Within ML-HSE06, Ca₃Ge₆O₉N₄ (P3) is found to have a reflectance below the gap of 0.084.